Machine-learning estimates, not calculations

[estimated HSE06] 3C-SiC [F-43m], Mn on C's site next to interstitial N (remark: shallow levels aren't counted): transition level ε(2+/1+) measured down from the CBM = 1.41 eV